Machine-learning estimates, not calculations

orthorhombic AuSn₄ (001) on tetragonal dysprosium oxytelluride (101) by ML-r2SCAN+rVV10 (remark: this method failed a lab check: work of separation) → work of separation W_sep 0.77 J/m^2
tetragonal pentatantalum trisilicide (110) on tetragonal NbGa₃ (101) by ML-r2SCAN+rVV10 → work of separation W_sep 4.41 J/m^2